Machine-learning estimates, not calculations

Calculations on Pd on interstitial sites carrying total charge 0 in HfO2 (monoclinic) with surrogate HSE06 yield a rate-limiting migration barrier of 2.32 eV.